Li₁₆As₆P₄Pt₉Se₂₉ in #157 by ML-DFT-HSE06 => formation enthalpy -0.8 eV atom⁻¹
Ba₃Ti₃CrW₂O₁₈ in #14 by ML-DFT-r2SCAN => formation enthalpy -2.9 eV atom⁻¹